Formula, Space group, Theory, Imaginary part of the interband dielectric function at 1.25 eV
Hf9In9Fe4Cu2, Pmma, ML-r2SCAN, 32.3